Estimates, from a fitted model

Table. ML-estimated Debye characteristic temperature [K].
Ce3Sn13Rh3.8Ag0.2 (Pm-3n) = 235
GdSi2Rh3 (P6_3/m) = 393
Ti3AlS2 = 511
Nb3Ir0.9Pt0.1 = 380
LuInAu = 213
GaYGe (P6_3/mmc) = 324
Ag2LiAs3H2O10 = 294
FeSb (iron monoantimonide) = 315
ScReC2O6 = 380
Lu0.9Fe1.8Sn6Pd4.2 = 251
ScBi = 220
AlNi2As = 306
Ni4AgLu = 323
PtMnNd2 = 171
Na1.11Al0.98Ga0.014Si0.89 = 366
IrSc3Ge = 302
ZrNiP = 448
Rh9Hg2Ce4 = 207
Ca0.87Sr0.13Pd3P = 237
C40Li42 = 553
Ru3Ge = 403
Mn1.95Fe0.2Rh5B2 = 352
Mo3SrNa2O9 = 522
BiNbSi = 316
AgNiSb = 245
CeSi3 = 413
Zr16Pd3Ta4 = 235
La0.06Ce0.94P2 = 338
Zn0.03Pd0.12Au0.15Se0.7 = 184
NdOs2 = 203
SmFe6Sn6 = 338
RuSi2 = 600